Estimates, from a fitted model

For each compound: ML-estimated ε_0; ML-estimated thermal conductivity [W/mK]; ML-estimated volume per atom [Å³/atom]; ML-estimated formation enthalpy [eV/atom]
Ca4ErRh3O10, 14.7 2.55 11.9 -2.43
NdTiSbO6, 20.5 4.03 13.1 -2.86
HoSnO3, 16.2 2.76 14.6 -2.84
NaCuHO, 7.8 2.78 12.6 -0.94
Ba2InNbW0.019Te0.001O6.06, 30.5 3.69 14.2 -2.94
As2BaO6, 9.5 4.90 13.8 -2.03
Ti2In2O7, 40.8 2.46 11.3 -2.65
Sr0.7Ca0.3MnO3, 39.5 2.22 11.2 -2.56
Mg2ZnGa2N4, 12.5 8.2 11.6 -0.72
BeCd3Br8, 7.1 0.81 30 -1.11
Sr3MgO4, 13.3 3.80 15.2 -3.04
Ba6Na5Y2Nb7O29, 39.2 1.28 14.2 -3.07
Ba1.92Nd0.04Ce0.04MgGe1.6Mo0.4O7, 10.7 1.80 15.5 -2.72
H2PrRhS4, 14.6 1.86 16.8 -0.99
P2_1/m KBa2P3O10, 7.6 1.43 15.7 -2.95
FeMnF5, 8.3 2.88 13.2 -2.70
Ba3Nb2FeO9, 38.5 1.86 13.7 -3.02
ZrNbSiAlO8, 13.9 3.24 11.4 -3.29
Sr5Ta2Nb2S15, 37.4 0.65 23 -1.65
BaZr0.58Ge0.42O3, 24.9 4.65 13.7 -3.24
Ca5Ta2Nb2O15, 34.0 1.45 12.6 -3.27
YCu3(OH)6F3, 7.5 2.19 9.7 -1.67
Ba2HoNb0.92Ta0.08Ce0.018O6.04, 39.3 2.79 15.0 -3.44
Dy4O3N2, 20.8 3.19 14.9 -3.01
Ba3V2MgO9, 14.3 2.42 14.4 -3.07
Na2Ge6O13, 9.0 4.21 12.0 -2.02
I4/mmm CaBiAlO4, 19.8 2.09 13.6 -2.63
RbBe2Ta3O10, 31.1 2.20 13.1 -2.97
Tb4HfGeO10, 15.7 1.78 13.6 -3.55
P2_1/c Mg2PClO7, 5.6 2.61 12.4 -2.05
Ag6Te3Mo7O33, 14.4 1.06 13.4 -1.43
Ba4YB3O10, 11.7 1.62 15.2 -3.22